Estimated by a model fitted to DFT

estimated HSE06 run on θ-Al2O3, interstitial Cr atoms, q = +2 finished: migration enthalpy = 0.93 eV
surrogate r2SCAN run on zinc-blende CdTe, La in interstitial configuration in the +1 charge state finished: kinetic barrier to long-range diffusion = 1 eV
ML-estimated HSE06 run on ZrO2, interstitial Hf in charge state +2, tetragonal finished: energy barrier for diffusion (excluding formation) = 2.3 eV
ML-predicted r2SCAN run on AlN (space group P63mc), migration of interstitial P, wurtzite, charge +3 finished: hopping barrier for long-range diffusion = 1.46 eV
estimated HSE06 run on ZnTe (space group F-43m), S migration by the vacancy mechanism, zinc-blende, on Te's site, paired with a vacancy of Te, charge 0 finished: migration enthalpy = 2 eV
ML-predicted r²SCAN run on anatase titanium dioxide, vanadium diffusing interstitially, 2+ charge state finished: migration barrier = 1.06 eV
surrogate r2SCAN run on SiC (space group P63mc), Mn(i)(+2), 4H finished: migration enthalpy = 2.91 eV
ML-predicted HSE06 run on Si (space group Fd-3m), Bi substituting Si and migrating via a Si vacancy in the 0 charge state, diamond-cubic finished: migration enthalpy = 2 eV
surrogate r2SCAN meta-GGA run on hafnium oxide (space group #14), interstitial vanadium diffusion, monoclinic, net charge 0 finished: migration barrier = 2.68 eV
ML-estimated r2SCAN run on AlAs, P_As–V_As complex in charge state +3, zinc-blende finished: migration energy = 2.13 eV